Approximate values from a learned model for known or invented materials (not simulated directly)

TiMg₅Al₂ (Pbam, No. 55) was studied in ML-r²SCAN, where its cell volume per atom equals 19.6 A^3/atom. Within ML-r²SCAN, BaCo12B6 (R-3m) is found to have a stiffness coefficient c12 of 127 GPa. Within ML-r²SCAN, SrSnMo₃O₁₂ (P2₁/c, No. 14) is found to have a Debye temperature from the mean phonon frequency of 736 K. Within ML-r2SCAN+rVV10, Sr₃GaP (Pnma, No. 62) is found to have a real dielectric function ε1(633 nm) of 3.4. Within ML-r2SCAN+rVV10, NaSe₂O₅ (Cm, No. 8) is found to have a phonon zero-point energy EZP of 65.1 meV per atom. MoP₂SeS₇ (Pnma, No. 62) was studied in ML-r2SCAN+rVV10, where its energy spacing of the two uppermost valence bands equals 0.001 eV. Within ML-r²SCAN, Ti₂CoSn₃Se₈ (Pm, No. 6) is found to have an absorption cross section per particle volume (C_abs/V) for a small sphere immersed in water, 400 to 700 nm of 12.0 μm²/μm³. ScZrY₂Sb₂ (I4mm, No. 107) was studied in ML-r²SCAN, where its free-carrier plasma energy without interband screening equals 2.81 eV. Within ML-r2SCAN+rVV10, Li₄RhCu₄F (I4/m, No. 87) is found to have a cell volume per atom of 11.6 A^3/atom. Cs₃Ca₂PaSe₆ (C2/m, No. 12) was studied in ML-r2SCAN+rVV10 shifted to the HSE06 gap, where its Abbe number equals 11.4. A Zn interstitial in La₃SnO₆ (R-3, No. 148) was studied in ML-r2SCAN, against HSE06's band edges, where its deepest defect level measured from the nearest band edge equals 1.64 eV. NbCrMnGaN₂ (P-6m2, No. 187) was studied in ML-GGA-PBEsol, where its largest atom-resolved magnetic moment equals 1.49 μB.